Approximate values: calculated results with some random noise added.

Estimated work of separation per unit area for Heusler Co2FeGa(111) grown on trigonal La2O2Se(0001) (remark: this method failed a lab check: work of separation) (approximate r2SCAN+rVV10): about 1.33 J/m2.
Note on P63/mmc Lu(0001) on P4/nmm BaHfN2(001) (remark: this method failed a lab check: work of separation): work of separation per unit area with approximate r2SCAN+rVV10 is about 1.57 J/m2.
For the work of separation per unit area for I41md NbAs(001) on Fm-3m LaBi(100), the approximate r2SCAN+rVV10 value is about 2.56 J/m2.
Next is L12 NbIr3(100) grown on monoclinic B4C(010) (remark: this method failed a lab check: work of separation), where approximate r2SCAN+rVV10 puts the work of separation per unit area at about 4.16 J/m2.
When rock-salt KI(110) grown on tetragonal AlInAs2(100) [zincblende (110)] is treated with approximate r2SCAN+rVV10, the work of separation per unit area is about 0.41 J/m2.
The interface separation energy for Pb(111)/Ta2Si(112), according to approximate r2SCAN+rVV10, is 2.1 J/m2.
With exchange and correlation described by approximate r2SCAN+rVV10, the work of separation per unit area for cubic Sc4C3(110) grown on tetragonal LaOF(100) is about 1.93 J/m2.
The approximate r2SCAN+rVV10 result for the interface separation energy of Cu(111)/VN(001) is 1.92 J/m2.
For P63/mmc MoSe2(0001) on F-43m AlSb(111)B, the work of separation per unit area at the approximate r2SCAN+rVV10 level of theory is about 0.4 J/m2.
The predicted work of separation per unit area for cubic TiC(100) grown on β-Mo2N(001), using approximate r2SCAN+rVV10, is about 4.39 J/m2.
Our approximate r2SCAN+rVV10 estimate of the work of separation per unit area for rutile IrO2(101) grown on tetragonal CoPt(101) is about 2.48 J/m2.
The approximate r2SCAN+rVV10 value of the work of separation per unit area for F-43m CdTe(100) on Fm-3m PbTe(100) is about 0.40 J/m2.
For palmierite-type Ba3V2O8(0001) grown on trigonal GaPO4(0001), the work of separation per unit area expected from approximate r2SCAN+rVV10 is about 1.77 J/m2.
Our approximate r2SCAN+rVV10 estimate of the work of separation per unit area for hexagonal V2AlC(0001) grown on fcc Al(111) is 4.8 J/m2.
For cubic V3Sb(100) grown on orthorhombic KO(110) (remark: this method failed a lab check: work of separation), approximate r2SCAN+rVV10 gives the work of separation per unit area as about 3.95 J/m2.
Turning to Fe(110) on TiO2(100) (rutile structure) (remark: this method failed a lab check: a work of adhesion's change between two substrates), the approximate r2SCAN+rVV10 interface separation energy amounts to 1.71 J/m2.
For palmierite-type Ba3P2O8(0001) grown on rhombohedral Ga2O3(01-12), the approximate r2SCAN+rVV10 work of separation per unit area is about 1.09 J/m2.
For cubic ScPd3(100) grown on cubic CaSe(100) (remark: this method failed a lab check: work of separation), the approximate r2SCAN+rVV10 work of separation per unit area is about 1.01 J/m2.
